Surrogate-model predictions for known or invented materials (not calculations):

compound, functional, remark, n-type Schottky barrier height [eV]
TaMoN/AlGaAs2(110) metal-semiconductor junction, ML-r²SCAN with HSE06 band edges, this method failed a lab check, 0.9